Machine-learning estimates, not calculations

According to surrogate r²SCAN+rVV10, Ti<sub>5</sub>Al<sub>2</sub>C<sub>3</sub>(0001) on a Ti<sub>3</sub>O(0001) substrate has a W<sub>sep</sub> of 4.41 J/m2.
According to surrogate r²SCAN+rVV10, Ni<sub>2</sub>Ge(001) on a NaCl(100) substrate (remark: this method failed a lab check: work of separation) has a W<sub>sep</sub> of 0.8 J/m2.
At the surrogate r²SCAN+rVV10 level, CaAg(001) on a CuAl<sub>2</sub>(101) substrate shows a W<sub>sep</sub> of 1.94 J/m2.
At the surrogate r²SCAN+rVV10 level, ZnTe(100) on a K<sub>2</sub>HgO<sub>2</sub>(001) substrate shows a W<sub>sep</sub> of 0.39 J/m2.